Rough figures, taken from calculations and perturbed at random

{"compound": "monoclinic zirconia", "space_group": "P21/c", "system": "Mg-Cl pair (Mg_{Zr}–Cl_{O})", "method": "approximate HSE", "remark": "the host may rearrange around Cl_O–Mg_Zr(+1)", "ε(+1/-1) − Ev [eV]": 1.07}
{"compound": "wurtzite zinc oxide", "system": "missing O atom", "method": "approximate HSE", "ε(+2/0) − Ev [eV]": 1.54}